VPd2/Ga2AsP (110) contact
functional: ML-r2SCAN meta-GGA
interfacial energy: 0.27 J/m2

ZrGa/β-Ga2O3 (001) contact
functional: ML-r2SCAN meta-GGA
interfacial energy: -0.73 J/m2

LaRh2/6H-SiC (0001) contact
functional: ML-r2SCAN meta-GGA
interfacial energy: 0.91 J/m2

ScNiGa2/AlAs (001) contact
functional: ML-r2SCAN meta-GGA
interfacial energy: 0.57 J/m2